| Formula | Space group | Case | Theory | Remark | Result |
|---|---|---|---|---|---|
| Rh₃Ca₂As₃(1 1 4) slab | Immm | - | ML-r²SCAN | - | specific surface energy 0.92 J/m^2 |
| Ga₀.₂₅Si₀.₁As₀.₁₇Se₀.₄₈ glass | - | - | ML-r²SCAN+D3 | a learned potential made the glass | predicted bandgap without tail states 1.88 eV |
| amorphous As22Si7Se71 | - | - | an ML model of a learned potential | - | density 3.96 g/cm3 |
| IrBaO₃ | C2/c | neutral oxygen vacancy, O-rich chemical potentials | ML-r²SCAN | - | defect formation enthalpy ΔHf 2.67 eV |
| SnBa₂F₈ | Pm | - | ML-r²SCAN | - | predicted Eg 5.42 eV |
| Fe₃V₅B | P6₃/mcm | B–Fe antisite pair, charge: 0 | ML-r²SCAN | - | formation energy of a pair of neighbouring anti-site defects 1.74 eV |
| hexagonal Co(10-10)/CrB(010) | - | - | ML-r²SCAN+rVV10 | this method failed a lab check | ideal work of separation 4.95 J/m^2 |
| Zn₃As₂S₆(1 1 1) slab | I-43m | from the bulk band edges | ML-HSE | - | ionisation energy 6.72 eV |
| Sn₃S₄(1 1 0) slab | Pbam | - | ML-r²SCAN | - | ionisation energy 5.32 eV |
| largely disordered WPt/Al₂O₃ | - | - | ML-r²SCAN | a learned potential made the glass; this method failed a lab check | EWF 4.76 eV |
| NiAl(110) on MgWO4(010) (wolframite structure) | - | - | ML-r²SCAN+rVV10 with HSE06 band edges | - | barrier height ΦBn 0.63 eV |
| SnCoF5 | P212121 | - | ML-HSE | - | predicted Eg 3.49 eV |
| Au₃Pd₄H₃ | I4mm | - | ML-r²SCAN+rVV10 | - | bulk elastic modulus 174 GPa |
| AlScCa₃SiS₈ | C2 | - | ML-r²SCAN | - | electronic part of the relative permittivity (εel) 5.24 |
| Zn₂OSe(2 1 1) slab | I-42d | from the bulk band edges | ML-HSE | - | ionisation energy 6.39 eV |
| CoGa(110)/InGaP₂(100) [zincblende (110)] interface, coincidence cell 3 | - | - | ML-r²SCAN+rVV10 with HSE06 band edges | this method failed a lab check | barrier height ΦBn 0.57 eV |